According to ML-r²SCAN, Cu in dilute solid solution in face-centered cubic Rh has a ΔH_sol (elemental solute reference) of 0.30 eV. At the ML-r²SCAN level, MgScTa2PN in I-4m2 shows a ΔHf of -0.99 eV atom⁻¹. At the ML-r²SCAN level, In and Rh on each other's sites in Y2RhIn8 in P4/mmm (charge: 0) shows a formation energy of a close antisite pair of 2.25 eV. According to ML-r²SCAN, the a-Al2O3–Hf3Ca interface, interfacial oxygen 4.5 nm⁻² (remark: a learned potential made the glass) has an unrelaxed work of adhesion of 2.78 J m⁻². According to ML-r2SCAN+rVV10, ScGeSb in C2 has a plasma energy of 4.64 eV. At the ML-r2SCAN+rVV10 level, the (010) surface of AlSb in Pbam shows an ionization energy of 5.08 eV. According to ML-r²SCAN, amorphous Zr77Ta16Fe7 (remark: a learned potential made the glass; the modulus is about 15% above a fully relaxed glass's) has a modulus of elasticity of 68 GPa. At the ML-HSE level, Sr2TmGaSe5(100) in Cmc21 (from the bulk band edges) (remark: 4f levels left out) shows an ionization energy of 5.47 eV. At the ML-r²SCAN level, ordered Sr2Mg0.5Zn0.5Mo0.5W0.5O6 in C2/m (at 300 kelvin) shows a lattice thermal conductivity without isotope scattering of 2.07 W m⁻¹ K⁻¹. According to ML-r2SCAN with HSE06 band edges, a Hf interstitial (Hf_i) in ordered HfMg0.5Zn0.5N2 in Pna21 (remark: further charges may be stable) has a (0/−1) CTL above the VBM of 3.10 eV. At the ML-r2SCAN+rVV10 level, hexagonal InN(10-10) grown on hexagonal InN(11-20) (remark: this method failed a lab check) shows a work per unit area to separate the interface into two free surfaces of 1.78 J m⁻². According to ML-r²SCAN, NiCr11S16 in P-1 has a modulus of rigidity of 50 GPa. At the ML-HSE level, Ti3Cd2Si2PbO14 in C2/c shows an estimated energy band gap of 3.40 eV. According to ML-r²SCAN, the (0001) surface of AlZr3N2 in P63/mmc has a specific surface energy of 2.07 J m⁻². According to ML-r2SCAN+D3, amorphous Te-Se-Sb-Ge-Si (24 at.% Se, 16 at.% Sb, 15 at.% Ge and 11 at.% Si, balance Te) (remark: a learned potential made the glass) has a formation energy per atom of -0.08 eV atom⁻¹. At the ML model of a learned potential level, amorphous SiLaON (22.9 at.% Si, 15.9 at.% La, 44.7 at.% O and 16.5 at.% N) shows a density ρ of 4.45 g/cm^3.